Machine-learning estimates, not calculations

With surrogate r²SCAN+rVV10, we obtain for a trigonal Sb2Te (0001)/tetragonal niobium arsenide (103) junction a work of separation per unit area of 0.87 J/m².
Calculations on P63/mcm Hf5Ge3(10-11) on F-43m CdS(110) with surrogate r²SCAN+rVV10 (remark: this method failed a lab check: work of separation) yield a work of separation per unit area of 1.95 J/m².
With surrogate r²SCAN+rVV10, we obtain for Fm-3m TaN(100) on P42/m PdS(001) (remark: this method failed a lab check: work of separation) a work of separation per unit area of 2.17 J/m².
With surrogate r²SCAN+rVV10, we obtain for a bcc cesium (110)/silicon carbide (110) (F-43m) junction (remark: this method failed a lab check: work of separation) a work of separation per unit area of 0.97 J/m².
With surrogate r²SCAN+rVV10, we obtain for a cubic zirconium dodecaboride (111)/cubic HoTl (111) junction a work of separation per unit area of 3.69 J/m².
With surrogate r²SCAN+rVV10, we obtain for a trigonal strontium metaantimonate (10-12)/anosovite-type tantalum(V) nitride (110) junction a work of separation per unit area of 1.71 J/m².
With surrogate r²SCAN+rVV10, we obtain for a hexagonal LiPd (10-10)/hexagonal scandium diboride (10-11) junction a work of separation per unit area of 2.91 J/m².
With surrogate r²SCAN+rVV10, we obtain for a trigonal platinum diselenide (0001)/antifluorite sodium oxide (111) junction (remark: this method failed a lab check: work of separation) a work of separation per unit area of 0.53 J/m².
With surrogate r²SCAN+rVV10, we obtain for a rhombohedral gallium oxide (01-12)/scheelite-type calcium tungstate (001) junction a work of separation per unit area of 1.63 J/m².
With surrogate r²SCAN+rVV10, we obtain for osmium (0001) on cubic perovskite-type potassium magnesium fluoride (110) (remark: this method failed a lab check: a work of adhesion's change between two substrates) an interface separation energy of 0.56 J/m².
With surrogate r²SCAN+rVV10, we obtain for a cubic LaZn (100)/tetragonal lanthanum copper oxyselenide (100) junction (remark: this method failed a lab check: work of separation) a work of separation per unit area of 1.86 J/m².
With surrogate r²SCAN+rVV10, we obtain for a hexagonal lanthanum (0001)/orthorhombic aluminum titanate (011) junction (remark: this method failed a lab check: work of separation) a work of separation per unit area of 1.29 J/m².